Estimates for ideal, clean interfaces

Task: estimate the ML-r2SCAN+rVV10 result for P63/mmc Zn(0001) on P4/mmm CuAu(110).
Answer: work of separation 2.2 J/m²

Task: estimate the ML-r2SCAN+rVV10 result for a ScAl3(111) (Pm-3m)/Pb(110) (Fm-3m) junction.
Answer: work of separation 1.3 J/m²